Estimates for ideal, clean interfaces

Task: estimate the surrogate r²SCAN+rVV10 result for Ta₂N(101̄0) deposited on BaAg₅(112̄1).
Answer: work of separation 2.3 J/m²

Task: estimate the surrogate r²SCAN+rVV10 result for Pm-3m MgAu(100) on P4132 Ta3Al2C(100).
Answer: work of separation 3.2 J/m²

Task: estimate the surrogate r²SCAN+rVV10 result for MgCu₂(110) deposited on GaPO₄(101̄2) (remark: this method failed a lab check: work of separation).
Answer: work of separation 2 J/m²

Q: What does surrogate r²SCAN+rVV10 give for Rb₂PbCl₆(110) deposited on GaF₃(101̄4)?
A: The work of separation is 0.5 J/m².

Task: estimate the surrogate r²SCAN+rVV10 result for MgI₂(011̄1) deposited on cubic CdS(110).
Answer: work of separation 0.3 J/m²

Task: estimate the surrogate r²SCAN+rVV10 result for P4/mmm MnAl(001) on I4/mmm Mn2Au(001).
Answer: work of separation 3.8 J/m²

Task: estimate the surrogate r²SCAN+rVV10 result for NdCd(100) deposited on AgBr(100) (remark: this method failed a lab check: work of separation).
Answer: work of separation 2 J/m²

Task: estimate the surrogate r²SCAN+rVV10 result for LaMg₂(100) deposited on Ni₃P(110).
Answer: work of separation 2.6 J/m²

Task: estimate the surrogate r²SCAN+rVV10 result for TaP(001) deposited on BaTiF₆(011̄2) (remark: this method failed a lab check: work of separation).
Answer: work of separation 1.3 J/m²

Task: estimate the surrogate r²SCAN+rVV10 result for Rb₂PtS₂(011) deposited on hexagonal ZnS(101̄0).
Answer: work of separation 0.6 J/m²

Task: estimate the surrogate r²SCAN+rVV10 result for TaSi₂(0001) deposited on SmRh(111).
Answer: work of separation 3.9 J/m²

Task: estimate the surrogate r²SCAN+rVV10 result for P63/mmc Hf(0001) on F-43m ZnS(100) (remark: this method failed a lab check: work of separation).
Answer: work of separation 2.7 J/m²

Task: estimate the surrogate r²SCAN+rVV10 result for P6222 NbSi2(10-10) on Fm-3m CoSi2(110).
Answer: work of separation 3.3 J/m²

Task: estimate the surrogate r²SCAN+rVV10 result for Sb(011̄5) deposited on CaUO₄(011̄2) (remark: this method failed a lab check: work of separation).
Answer: work of separation 0.4 J/m²

Q: What does surrogate r²SCAN+rVV10 give for ilmenite-type CaSnO₃(0001) deposited on Ba₃As₂O₈(0001)?
A: The work of separation is 1.5 J/m².

Q: What does surrogate r²SCAN+rVV10 give for MnPd(101) deposited on RbBr(110) (remark: this method failed a lab check: work of separation)?
A: The work of separation is 0.7 J/m².